Estimated by a model fitted to DFT

Formula, Theory, Remark, Ideal work of separation [J/m^2]
K2SiF6(110) [Fm-3m] covered by SiS2(110) [Ibam], surrogate r2SCAN+rVV10, -, 0.22
Cmcm NiB(110) on F-43m GaAs(100), surrogate r2SCAN+rVV10, this method failed a lab check: work of separation, 1.99
Im-3m Fe(110) on P-6m2 ZrTe(11-20), surrogate r2SCAN+rVV10, -, 2.52
NdZn(111) [Pm-3m] covered by PdCu3(111) [Pm-3m], surrogate r2SCAN+rVV10, -, 2.86
Si3N4(10-10) [P63/m] covered by FeNi(101) [P4/mmm], surrogate r2SCAN+rVV10, this method failed a lab check: work of separation, 2.86
ZnO(0001)A [P63mc] covered by Bi2Ru2O7(111) [Fd-3m], surrogate r2SCAN+rVV10, this method failed a lab check: work of separation, 1.85
Cd(0001) bonded to Nb2C(01−12), surrogate r2SCAN+rVV10, "this method has passed no lab check, and failed one on pairs that react", 2.44
K(110) bonded to SnO2(101), surrogate r2SCAN+rVV10, this method failed a lab check: a work of adhesion's change between two substrates, 1.76
PdSb2(110) [Pa-3] covered by RuO2(100) [P42/mnm], surrogate r2SCAN+rVV10, -, 1.74
CdCl2(0001) [R-3m] covered by AuSn4(001) [Ccce], surrogate r2SCAN+rVV10, this method failed a lab check: work of separation, 0.23
Im-3m Cs(100) on Pmmn TaNi3(010), surrogate r2SCAN+rVV10, -, 1.37
Rh(100) [Fm-3m] covered by In(001) [I4/mmm], surrogate r2SCAN+rVV10, -, 3.4
Li(110) bonded to LaInO3(100), surrogate r2SCAN+rVV10, this method failed a lab check: a work of adhesion's change between two substrates, 1.97
MgGeO3(110) [C2/c] covered by MnIr(110) [P4/mmm], surrogate r2SCAN+rVV10, this method failed a lab check: work of separation, 1.32
LaAlO3(110) [Pm-3m] covered by RuAl(100) [Pm-3m], surrogate r2SCAN+rVV10, this method failed a lab check: work of separation, 1.9
I41/amd Zr9S2(001) on P4/nmm BaHBr(001), surrogate r2SCAN+rVV10, this method failed a lab check: work of separation, 0.68
VH2(111) [Fm-3m] covered by HoS(100) [Fm-3m], surrogate r2SCAN+rVV10, -, 1.31
Si3N4(10-10) [P63/m] covered by Cu3AsS4(010) [Pmn21], surrogate r2SCAN+rVV10, -, 1.47
R-3m Sb(0001) on Pm-3m LaCd(100), surrogate r2SCAN+rVV10, -, 1.99
V(110) [Im-3m] covered by TaN(100) [Fm-3m], surrogate r2SCAN+rVV10, -, 4.07
Ni3N(10-11) [P6322] covered by ErMg(110) [Pm-3m], surrogate r2SCAN+rVV10, -, 3.97
Fm-3m CaO(100) on R-3m BaGeF6(11-20), surrogate r2SCAN+rVV10, -, 0.51
LiAlGe(110) [F-43m] covered by Zr3Te(101) [I-4], surrogate r2SCAN+rVV10, this method failed a lab check: work of separation, 1.87
RbLaS2(0001) [R-3m] covered by FeRh(111) [Pm-3m], surrogate r2SCAN+rVV10, this method failed a lab check: work of separation, 0.35